Estimates from a network trained on simulations.

Formula & Symmetry & Method & Estimated band gap [eV] \\
\hline
C7H10O4S2 & P-4m2 & an ML model of an optimally tuned hybrid with spin-orbit coupling & 6.6 \\